Predictions of a model fitted to DFT:

According to ML-DFT-r2SCAN, O₈RaSnV₂ (C2/m, #12) has a hole density-of-states effective mass of 4 m_0.